Task: estimate the ML-DFT (r2SCAN) result for CaAl3PdPt2 (R3m).
Answer: elastic constant (C33) 136 GPa

Task: estimate the ML-DFT (r2SCAN) result for RhGaY2 (Cmcm).
Answer: elastic constant (C33) 117 GPa

Q: What does ML-DFT (r2SCAN) give for Fe6As5Si (Cmmm)?
A: The elastic constant (C33) is 203 GPa.

Q: What does ML-r2SCAN+U give for CdCoP4O12 (C2/c)?
A: The elastic constant (C33) is 98 GPa.

Task: estimate the ML-r2SCAN+rVV10 result for SrMgTl3Cl7 (P2_12_12_1).
Answer: elastic constant (C33) 36 GPa

Task: estimate the ML-r2SCAN+rVV10 result for WTcSe2S2 (P3m1).
Answer: elastic constant (C33) 35 GPa

Q: What does ML-DFT (r2SCAN) give for Y4CoRu (P4/mmm)?
A: The elastic constant (C33) is 94 GPa.

Task: estimate the ML-DFT (r2SCAN) result for ZrV2AuPd (I4mm).
Answer: elastic constant (C33) 219 GPa